Output of a DFT surrogate for real and hypothetical materials (not simulated directly).

With ML-r2SCAN+rVV10 with HSE06 band edges, we obtain for β-K2SO4 (001) on monoclinic HfS3 (001) a VBO (K2SO4 relative to HfS3) of -0.01 eV.
Calculations on the (101) surface of La2N2Te [C2/c] (from the bulk band edges) with ML-DFT (r2SCAN) yield a valence band maximum below the vacuum level of 3.02 eV.
With ML-r2SCAN+rVV10, we obtain for an α-W (110)/orthorhombic Sb2Se3 (100) stack (remark: this method failed a lab check) a W_sep of 2.58 J/m2.
Calculations on Ca3Zn2O3Te2 [P321] with ML-DFT (r2SCAN) yield a ΔEf of -2.12 eV atom⁻¹.
Calculations on the (110) Ba4Si4C3 surface [P21] with ML-DFT (r2SCAN) yield a surface energy σ of 0.49 J/m2.
Calculations on amorphous Si53Mg38Y9 oxynitride with 36% N with an ML model of a learned potential yield a mass density ρm of 3.08 g/cm3.
With ML-DFT (r2SCAN), we obtain for Mg7Ag5In [Imm2] a plasma energy of 4.94 eV.
Calculations on the Bi3Ni/HfO2 interface, interfacial oxygen 7 nm⁻² with ML-DFT (r2SCAN) (remark: a learned potential made the glass) yield an unrelaxed Wad of 2.23 J/m2.
With ML-r2SCAN+rVV10, we obtain for CdSc2Se4 [P63mc] a shear modulus μ of 21.4 GPa.
Calculations on monolayer Bi2Se3 on a Cu (111) electrode with ML-r2SCAN+rVV10 yield a work per unit area to rigidly separate the interface of 1.09 J/m2.
With ML-hybrid DFT (HSE06), we obtain for GaCd2AgSe4 [I-42m] a high-frequency dielectric constant of 6.47.
With ML-r2SCAN with HSE06 band edges, we obtain for Se on F's site in PtF4 [Fdd2] (remark: further charges may be stable) a trap level Et − Ev (+/0) of 0.95 eV.
With ML-DFT (r2SCAN), we obtain for spinel zirconium(IV) nitride an ε(0) of 88.
With ML-r2SCAN+rVV10, we obtain for the (100) surface of KLiSe2 [P21/c] a valence band maximum below the vacuum level of 4.00 eV.
Calculations on Al6GaCuY2 [P4mm] with ML-DFT (r2SCAN) yield a ΔEf of -0.44 eV atom⁻¹.
With ML-r2SCAN on a learned potential's paths, we obtain for Cu migration by the interstitial mechanism in CaLaCuTe2S [Cmcm] (charge: 1, path: the easiest) a migration barrier Em of 0.27 eV.
Calculations on Al3FeSb4 [P-4m2] with ML-HSE06, on the structure from r2SCANh yield an optical dielectric constant ε∞ calculated with HSE06 of 12.0.
With ML-hybrid DFT (HSE06), we obtain for Cu3P10Pd21 [I4/m] an estimated band gap Eg of 0.00 eV.
Calculations on Si as a dilute alloying solute in aluminum [P63/mmc] with ML-DFT (r2SCAN) yield a heat of solution with respect to the pure elemental solute of 0.67 eV.
Calculations on Pd2Mn4Li3K9O18 [C2/m] with ML-hybrid DFT (HSE06) yield an estimated band gap Eg of 3.03 eV.
With ML-r2SCAN+rVV10, we obtain for an orthorhombic V3B4 (001)/tetragonal TaO2 (100) stack (remark: this method failed a lab check) a W_sep of 3.09 J/m2.
With ML-DFT (r2SCAN), we obtain for Au3Ca8Si12 [P2] a ΔEf of -0.59 eV atom⁻¹.
Calculations on monolayer GaTe on Sb(01-12) with ML-r2SCAN+rVV10 yield a work per unit area to rigidly separate the interface of 0.29 J/m2.
Calculations on InKCs2F6 [Fm-3m] with ML-DFT (r2SCAN) yield a hole effective mass mh* of 8.5 m_e.